Surrogate-model predictions

| Formula | Symmetry | Case | Theory | Remark | Result |
|---|---|---|---|---|---|
| ferroelectric orthorhombic HfO2 | - | N at a site normally held by O and substitutional Ag on the Hf site side by side | ML-predicted HSE06 | shallow levels aren't counted | ε(-3/-4) referenced to the valence band edge 2.76 eV |
| 3C-SiC | F-43m | nearest-neighbour pair of a single F atom replacing Si and O on the C sublattice | surrogate HSE06 | shallow levels aren't counted | transition level above valence band (+2/+1) 0.4 eV |